Estimated by a model fitted to DFT

Task: estimate the ML-estimated r2SCAN+rVV10 result for a Li(110) [Im-3m]/BaSrTi2O6(110) [I4mm] [perovskite (100)] junction (remark: this method failed a lab check: work of separation).
Answer: interface separation energy 1.83 J/m2

Task: estimate the ML-estimated r2SCAN+rVV10 result for a FeCo(110) [Pm-3m]/AlGaAs2(100) [P-4m2] [zincblende (110)] junction (remark: this method failed a lab check: work of separation).
Answer: interface separation energy 2.46 J/m2

Task: estimate the ML-estimated r2SCAN+rVV10 result for a VB(010) [Cmcm]/TiTc(111) [Pm-3m] junction.
Answer: interface separation energy 5.45 J/m2

Q: What does ML-estimated r2SCAN+rVV10 give for P-421c Pd4S(001) on P21212 Pd7Se4(100)?
A: The interface separation energy is 2.86 J/m2.

Task: estimate the ML-estimated r2SCAN+rVV10 result for a ZnS(0001)A [P63mc] [4H polytype]/CdCl2(0001) [R-3m] junction.
Answer: interface separation energy 0.21 J/m2

Q: What does ML-estimated r2SCAN+rVV10 give for Pm-3m TbHg(110) on R-3c Al2O3(01-12) (remark: this method failed a lab check: work of separation)?
A: The interface separation energy is 1.61 J/m2.

Q: What does ML-estimated r2SCAN+rVV10 give for an Ir(110) [Fm-3m]/VN(100) [Fm-3m] junction?
A: The interface separation energy is 2.97 J/m2.

Task: estimate the ML-estimated r2SCAN+rVV10 result for a HfSe3(001) [P21/m]/AgScO2(01-12) [R-3m] junction.
Answer: interface separation energy 0.4 J/m2

Q: What does ML-estimated r2SCAN+rVV10 give for F-43m BeTe(110) on P3121 BaZnO2(10-10)?
A: The interface separation energy is 1.52 J/m2.

Q: What does ML-estimated r2SCAN+rVV10 give for a CoAl(110) [Pm-3m]/Ni(100) [Fm-3m] junction?
A: The interface separation energy is 4.51 J/m2.

Task: estimate the ML-estimated r2SCAN+rVV10 result for Cmcm ZrSi(001) on R-3m PdCoO2(0001).
Answer: interface separation energy 4.89 J/m2

Q: What does ML-estimated r2SCAN+rVV10 give for an YPt3(100) [Pm-3m]/BaZnF4(010) [Cmc21] junction (remark: this method failed a lab check: work of separation)?
A: The interface separation energy is 0.74 J/m2.

Task: estimate the ML-estimated r2SCAN+rVV10 result for an YAg(110) [Pm-3m]/Nb3Si(100) [P42/n] junction.
Answer: interface separation energy 2.76 J/m2

Q: What does ML-estimated r2SCAN+rVV10 give for Pbcn W2C(010) on Pm-3m HoRh(110)?
A: The interface separation energy is 3.84 J/m2.

Task: estimate the ML-estimated r2SCAN+rVV10 result for a LaCu2(10-10) [P6/mmm]/ZrS(001) [P4/nmm] junction.
Answer: interface separation energy 1.33 J/m2

Q: What does ML-estimated r2SCAN+rVV10 give for a WO3(001) [P4/nmm]/YN(100) [Fm-3m] junction?
A: The interface separation energy is 0.92 J/m2.

Task: estimate the ML-estimated r2SCAN+rVV10 result for a LaMg(111) [Pm-3m]/In(001) [I4/mmm] junction.
Answer: interface separation energy 2.3 J/m2

Q: What does ML-estimated r2SCAN+rVV10 give for a BaNb4O6(001) [P4/mmm]/PdGe(011) [Pnma] junction?
A: The interface separation energy is 1.08 J/m2.

Q: What does ML-estimated r2SCAN+rVV10 give for a SrSi6N8(010) [Imm2]/KNO3(11-20) [R3m] junction?
A: The interface separation energy is 0.94 J/m2.

Q: What does ML-estimated r2SCAN+rVV10 give for a VB(010) [Cmcm]/MnAs(10-11) [P63/mmc] junction?
A: The interface separation energy is 3.51 J/m2.

Task: estimate the ML-estimated r2SCAN+rVV10 result for R-3 CaPdF6(01-12) on I41/amd YPO4(110).
Answer: interface separation energy 0.63 J/m2

Q: What does ML-estimated r2SCAN+rVV10 give for a CaZrO3(010) [Pnma]/AgIn5Se8(001) [P-42m] junction?
A: The interface separation energy is 0.72 J/m2.

Task: estimate the ML-estimated r2SCAN+rVV10 result for Pm-3m LuPd(100) on Pca21 ZrO2(100) (remark: this method failed a lab check: work of separation).
Answer: interface separation energy 2.23 J/m2

Q: What does ML-estimated r2SCAN+rVV10 give for Zr-terminated SrZrO3(101) covered by Cu(111) (remark: this method failed a lab check: a work of adhesion's change between two substrates)?
A: The work of interfacial separation per unit area is 1.21 J/m2.